Machine-learning estimates:

With ML-RPBE, we obtain for the (30-32) surface of V6NiSb2 (P-62m) an E_ads(N) from RPBE of -2.21 eV.